Approximate values: calculated results with some random noise added.

The solute-vacancy binding energy (positive if they attract) for Va$_{\mathrm{Ir}}$-mediated Pt$_{\mathrm{Ir}}$ diffusion in Ir, according to approximate r2SCAN, is 0.19 eV.
At the approximate HSE06 level, the binding energy (positive if they attract) (Ge_Al(-1) + Ti_Al(0) → Ge_Al–Ti_Al(-1)) for Al-site Ge neighboring Al-site Ti in alpha-Al$_2$O$_3$ is 0.10 eV.
The short answer is that the approximate r2SCAN+rVV10 with HSE06 band edges hole barrier from the lower sheet into the upper for a SnS/GaSe heterobilayer (remark: this method failed a lab check: barrier for holes) is about -1.3 eV.
[approximate HSE06] The binding energy (positive if they attract) (Fermi level at mid-gap) for N-site S neighboring the H interstitial in gallium nitride GaN is about -0.4 eV.
[approximate r2SCAN] The segregation energy (from the interior of Si) for Zn in place of Ge or Si at the interface of Si0.5Ge0.5 on Si(001) (1.69×10¹⁴ per cm²) (remark: the alloy is an ordered stand-in) is -0.43 eV.
Density functional theory with approximate r2SCAN+rVV10 with HSE06 band edges puts the hole barrier from the lower sheet into the upper for a HfS$_2$/Cu$_2$WS$_4$ heterobilayer (remark: this method failed a lab check: barrier for holes) at 0.19 eV.
Applied to a Bi-vacancy complex in Si, approximate HSE06 gives the binding energy (positive if they attract) (between neutral defects) as about 2.09 eV.
Evaluating the partition energy (inside Ge less inside Si) for the Ge/Si(110) heterojunction with S on an interfacial Ge or Si site (areal density 1.59 × 10¹⁴ cm⁻²) with approximate r2SCAN gives -0.25 eV.
The approximate HSE06 + SOC value of the shift of the electron barrier for a substitutional gallium impurity at the a-Ti$_{0.50}$(Si,Ge)0.50-on-Si$_{0.5}$Ge$_{0.5}$ contact (sample 14, atomic plane 4, Si site 1, first shell of 2 Ge and 2 Si) is 0.73 eV.
Note that the approximate HSE06 + SOC shift of the electron barrier for the Ga dopant occupying Si site 10 in the amorphous Ti$_{0.50}$Si$_{0.50}$ contact film on Si (wide sample 10, neighboring atoms: 4 Ti and 3 Si) is about -0.01 eV.
The predicted activation energy of diffusion for Zn migration by the vacancy mechanism in Mo (Im-3m, bcc, on Mo's site, paired with a vacancy of Mo), using approximate r2SCAN, is 4.65 eV.
For the partition energy (inside Ge less inside Si) of interstitial Br at the Ge/Si(111) interface (areal density 1.95 × 10¹⁴ cm⁻²) (remark: another sort of site lies lower), approximate r2SCAN yields -0.59 eV.
Using approximate r2SCAN (VASP, relaxed, k points: 4), we find that the shift of the electron barrier for B substituting for Si in plane 3 (site 1, 4 Si neighbors) at the a-Ni$_{0.50}$Si$_{0.50}$/Si interface, sample 1 is 0.50 eV.
With approximate HSE06, the metastable transition level above valence band (+2/+1) for C on O's site next to a vacancy of O in β-Ga2O3 (C2/m) is about 3.1 eV.
Q: What is the approximate r2SCAN unrelaxed work of separation for Fe3Al on amorphous SiO2 (remark: a learned potential made the glass)? A: about 0.73 J/m².
